# A fitted model's guesses for real and hypothetical materials (not calculations)

crystal & symmetry & case & functional & remark & result \\
\hline
BaO(100) (Fm$\bar{3}$m)/Cu$_2$O(111) (Pn$\bar{3}$m) stack & - & - & ML-r2SCAN+rVV10 with HSE06 band edges & - & valence band offset of BaO with respect to Cu$_2$O -0.8 eV \\
(HfO$_2$)$_{0.618}$(TiO$_2$)$_{0.178}$(GeO$_2$)$_{0.157}$(Al$_2$O$_3$)$_{0.047}$ glass & - & - & ML-r2SCAN+rVV10 & a learned potential made the glass & gravimetric density 7.4 g/cm3 \\
Sr$_7$Ca$_2$ & P$\bar{3}$1m, trigonal & - & ML-r²SCAN & - & estimated band gap 0.0 eV \\
HgB$_4$Sb$_4$Se & R3m, rhombohedral & antisite B on the Hg sublattice (BHg), in the growth environment that most promotes this defect & ML-r2SCAN with HSE06 band edges & further charges may be stable & formation energy for E$_F$ in the middle of the band gap 2.0 eV \\
BiSnTe$_2$ & P4/mmm, tetragonal & Te vacancy hopping, ion charge: -2, path: the easiest & ML-r2SCAN+rVV10 on a learned potential's paths & - & migration energy ΔE$_m$ 0.7 eV \\
amorphous Sn41P31Zn28 oxide & - & - & ML-r2SCAN+rVV10 & a learned potential made the glass & gravimetric density 4.9 g/cm3 \\
SrZrN2 & C2/m & - & ML-r2SCANh & without LO-TO splitting & highest Γ-point phonon frequency 684 cm^-1 \\
Gd$_3$Ga$_5$Se$_{12}$ & Cmm2, orthorhombic & (Ga_Gd + Gd_Ga) defect complex, charge: 0 & ML-r²SCAN & - & total energy change on exchanging the positions of two nearby atoms 1.9 eV \\
Ga$_6$Ge$_{19}$Se$_{75}$ glass & - & - & an ML model of a learned potential & - & specific mass 4.1 g/cm3 \\
B$_3$SbP$_2$ (010) & Cc, monoclinic & - & ML-r²SCAN & - & ionization energy 5.2 eV \\
In & I4$_1$/amd, tetragonal & dilute solid solution of copper & ML-r²SCAN & - & enthalpy of dissolution of the solute from its elemental form 0.7 eV \\
InAl$_4$Te$_7$ & Pmn2$_1$, orthorhombic & - & ML-r2SCAN+rVV10 & - & modulus of rigidity 12 GPa \\
SrGeO$_3$(O$_2$) & C2/m, monoclinic & - & ML-r²SCAN & - & ΔE$_f$ -1.6 eV per atom \\
C8H12I2 & C2/c & - & ML-r2SCAN+rVV10 & - & compression modulus 10 GPa \\
a-Hf$_{0.6}$Pr$_{0.4}$O$_{1.8}$ gate dielectric on Si & - & - & ML-r2SCAN with hybrid band edges & a learned potential made the glass; this method failed a lab check; 4f levels left out & conduction-band offset ΔE$_c$ (Hf$_{0.6}$Pr$_{0.4}$O$_{1.8}$ relative to Si) 1.7 eV \\
TiSiPtAu$_5$ & P$\bar{4}$m2, tetragonal & - & ML-r²SCAN & - & modulus of rigidity 31 GPa \\
Sc$_3$AuGeS$_7$ & P6$_3$, hexagonal & - & ML-r²SCAN & - & modulus of rigidity 32 GPa \\
amorphous Ca70Ta30 oxide & - & - & ML-r2SCAN with HSE06's shift & a learned potential made the glass; this method failed a lab check & estimated band gap energy by the Tauc method 5.2 eV \\
CuBe2AlS4 & I-42m & (102) surface & ML-r²SCAN & - & ionization energy 5.7 eV \\
Cd$_3$Ge$_3$W$_2$S$_2$O$_{14}$ & Cc, monoclinic & - & ML-r2SCAN+U & - & estimated band gap 2.1 eV \\
W$_{24}$Te$_{40}$Se$_{36}$ glass & - & - & ML-r2SCAN+rVV10 & a learned potential made the glass & energy of formation -0.2 eV per atom \\
Cs2Pb2O3 & R-3m & - & ML-vdW-DF3-opt2 & - & ΔE$_f$ -1.4 eV per atom \\
β-(Al$_{0.375}$Ga$_{0.625}$)$_2$O$_3$/β-(Al$_{0.625}$Ga$_{0.375}$)$_2$O$_3$, (001) orientation, at the in-plane lattice constant of β-Al$_{0.5}$In$_{0.25}$Ga$_{1.25}$O$_3$ & - & - & an ML model of a dielectric-dependent hybrid + SOC & this method failed a lab check & conduction band offset of β-Al$_{1.25}$Ga$_{0.75}$O$_3$ with respect to β-Al$_{0.75}$Ga$_{1.25}$O$_3$ 0.5 eV \\
YGa$_3$Nb$_{12}$O$_{36}$ (010) & Cm, monoclinic & - & ML-r²SCAN & - & E$_{surf}$ 1.1 J m⁻² \\
monolayer arsenene on HfN(100) & - & - & ML-r2SCAN+rVV10 with HSE06 band edges & this method failed a lab check & Schottky barrier Φ$_n$ 0.4 eV \\
GeSb$_2$Te$_4$(0001) (R$\bar{3}$m)/BaSnO$_3$(100) (Pm$\bar{3}$m) stack & - & - & ML-r2SCAN+rVV10 with HSE06 band edges & - & valence band offset of GeSb$_2$Te$_4$ with respect to BaSnO$_3$ 1.7 eV \\
(Ga$_2$O$_3$)$_{0.342}$(In$_2$O$_3$)$_{0.325}$(ZnO)$_{0.333}$ glass & - & - & ML-r²SCAN & a learned potential made the glass & static relative permittivity ε$_r$ 14 \\
Sr2Ca3V2Sb6 & Pnma & - & ML-HSE06 & - & estimated band gap 0.1 eV \\
a-HfO$_2$–largely disordered SrW interface & - & - & ML-r²SCAN & a learned potential made the glass; this method failed a lab check & effective metal work function 3.3 eV \\
CaAg$_2$Co$_2$ & I4/mmm, tetragonal & - & ML-r²SCAN & - & modulus of rigidity 30 GPa \\
MgB4S7 & Pmn21 & F on S's site & ML-HSE06 & further charges may be stable & charge-state transition level (+1/0) referenced to the VBM 2.7 eV \\
In0.125Ga0.875As/Si0.46875Ge0.53125 on Ge(001) & - & - & ML-HSE06 + SOC & this method failed a lab check & valence band offset of In$_{0.125}$Ga$_{0.875}$As with respect to Si$_{0.46875}$Ge$_{0.53125}$ -0.2 eV \\